Estimated by a model fitted to DFT

| Formula | Symmetry | System | Method | Remark | Result |
|---|---|---|---|---|---|
| o-HfO2 | Pca21 | Zr substituting for Hf beside Be in place of one Hf atom | ML-predicted HSE06 | shallow levels aren't counted | transition level above valence band (+1/0) 0.9 eV |
| 4H-SiC | - | Se_Si-Te_Si pair | surrogate HSE06 | shallow levels aren't counted | thermodynamic charge transition level (+1/0) from the valence band 2.31 eV |